Output of a DFT surrogate for known or invented materials

Q: What does ML-RPBE give for the Li₅Al₄(0001) surface [P3̄m1]?
A: The adsorption energy of OH by RPBE is -1.48 eV.

Task: estimate the ML-RPBE result for the Zr₆Ti₂Zn₁₂Co₃Ag(100) surface [C222].
Answer: adsorption energy of C by RPBE 1.53 eV

Task: estimate the ML-r2SCAN meta-GGA result for the Sr₂La₄V₁₃O₂₀(213̄1) surface [R3̄].
Answer: adsorption energy of H by r2SCAN -0.93 eV

Q: What does ML-RPBE give for the Mn₁₂SiP₃(112̄0) surface [P3m1]?
A: The adsorption energy of H by RPBE is -0.68 eV.

Task: estimate the ML-r2SCAN meta-GGA result for the (100) surface of ScBi [Fm-3m].
Answer: adsorption energy of H by r2SCAN 0.72 eV

Q: What does ML-r2SCAN meta-GGA give for the lanthanum molybdenum sulfide(112̄0) surface [R3̄]?
A: The adsorption energy of H2O by r2SCAN is -1.06 eV.

Task: estimate the ML model of the study of adsorption in HSE06+D4 (starting from r²SCAN's structures) result for the (331) surface of Tl2SiCl6 [Fm-3m].
Answer: adsorption energy of O by HSE06+D4 2.67 eV

Q: What does ML-RPBE give for the YZrTi₂Fe₂Cu₈(011̄1) surface [P3m1]?
A: The adsorption energy of OH by RPBE is -1.69 eV.

Q: What does an ML model of the study of adsorption in HSE06 (starting from r²SCAN's structures) give for the (0001) surface of PdAuSn2 [P-3m1]?
A: The adsorption energy of H by HSE06 is 0.13 eV.

Q: What does ML-r2SCAN meta-GGA give for the Pt₆ZnPd₅(0001) surface [P6̄m2]?
A: The adsorption energy of Cl by r2SCAN is -0.88 eV.

Task: estimate the ML-RPBE result for the Hf₂CoGa(111) surface [C2/m].
Answer: adsorption energy of OH by RPBE -1.88 eV

Task: estimate the ML model of the study of adsorption in HSE06+D4 (starting from r²SCAN's structures) result for the Sc₅Pb₃Ge(101̄0) surface [P6₃/mcm].
Answer: adsorption energy of S by HSE06+D4 -3.28 eV

Q: What does ML-RPBE give for the PdPtAl(013) surface [Pnma]?
A: The adsorption energy of H by RPBE is -0.34 eV.

Task: estimate the ML-RPBE result for the Mn₄Pd₅(112) surface [I4/mmm].
Answer: adsorption energy of S by RPBE -1.51 eV

Q: What does ML-RPBE give for the triniobium germanide(101) surface [P4₂/n]?
A: The adsorption energy of H by RPBE is -0.94 eV.

Task: estimate the ML-RPBE result for the Ba₃InO(221) surface [Pm3̄m].
Answer: adsorption energy of N by RPBE -0.32 eV

Q: What does an ML model of the study of adsorption in HSE06+D4 (starting from r²SCAN's structures) give for the SrYRh₂Zn(010) surface [Imm2]?
A: The adsorption energy of N by HSE06+D4 is -0.44 eV.

Task: estimate the ML-r2SCAN meta-GGA result for the Y₁₀Ta₃Nb₆N₂₀(101) surface [P4/mmm].
Answer: adsorption energy of H by r2SCAN -1.02 eV

Q: What does an ML model of the study of adsorption in HSE06+D4 (starting from r²SCAN+rVV10's structures) give for the BaPdPtAl(112̄0) surface [R3m]?
A: The adsorption energy of CO by HSE06+D4 is -1.72 eV.

Q: What does ML-r2SCAN meta-GGA give for the (20-25) surface of Ta6MnAl6 [R-3m]?
A: The adsorption energy of H2O by r2SCAN is -0.98 eV.

Q: What does an ML model of the study of adsorption in HSE06 (starting from r²SCAN+rVV10's structures) give for the Ca₂Cd₇NiS₉(112̄0) surface [R3m]?
A: The adsorption energy of H by HSE06 is -0.18 eV.

Task: estimate the ML-BEEF-vdW, on RPBE's structures result for the Sr₂LaHo₃Ga₅(111̄) surface [Cm].
Answer: adsorption energy of CH3 by BEEF-vdW 0.12 eV

Q: What does ML-RPBE give for the (111) surface of TbNiGe3 [Cmmm]?
A: The adsorption energy of C by RPBE is 3.02 eV.

Task: estimate the ML-RPBE result for the (001) surface of Zr2CuBi3 [P-4m2].
Answer: adsorption energy of Cl by RPBE -0.88 eV

Task: estimate the ML-RPBE result for the (11-20) surface of Zr2CBi [R3m].
Answer: adsorption energy of H by RPBE -0.64 eV

Q: What does ML-RPBE give for the (001) surface of SrBe2N2 [Pnma]?
A: The adsorption energy of H by RPBE is -0.24 eV.

Q: What does an ML model of the study of adsorption in HSE06 (starting from r²SCAN's structures) give for the (111) surface of SrB6 [Pm-3m]?
A: The adsorption energy of S by HSE06 is -1.71 eV.

Q: What does ML-RPBE give for the Zr₅Ge₄(001) surface [Cmce]?
A: The adsorption energy of N by RPBE is -2.00 eV.

Q: What does ML-r2SCAN meta-GGA give for the Nb₅Te₂Sb(111) surface [I4/mcm]?
A: The adsorption energy of OH by r2SCAN is -1.98 eV.

Q: What does ML-RPBE give for the Ba₂CaRuSb₃(111) surface [Cmcm]?
A: The adsorption energy of O by RPBE is -0.64 eV.

Q: What does ML-RPBE give for the Fe₅Pt₃(104) surface [P4/mmm]?
A: The adsorption energy of CO by RPBE is -1.28 eV.

Task: estimate the ML model of the study of adsorption in HSE06 (starting from r²SCAN+rVV10's structures) result for the (012) surface of LaPdAu2 [Pmmn].
Answer: adsorption energy of S by HSE06 -1.65 eV